ML-r²SCAN predicts that CaCu9Zn2 (I41/amd, No. 141) has a shear modulus of 41 GPa.
ML-r²SCAN predicts that Sr3Pd2As3 (Cmcm, No. 63) has a shear modulus of 33 GPa.
ML-r²SCAN gives Sc2Hf3 (Cmcm, No. 63) a shear modulus of 50 GPa.
ML-r2SCAN+U predicts that Be2VO6 (I-4, No. 82) has a shear modulus of 22 GPa.
ML-r²SCAN gives GdNi2In5Zn2 (I-4m2, No. 119) a shear modulus of 40 GPa.
ML-r2SCAN+rVV10 gives TlNiPu2S4 (Cmcm, No. 63) a shear modulus of 28 GPa.
ML-r2SCAN+rVV10 gives Ta2OsAs7 (I4/mmm) a shear modulus of 92 GPa.
ML-r²SCAN gives KBaNb2O6F (Immm) a shear modulus of 42 GPa.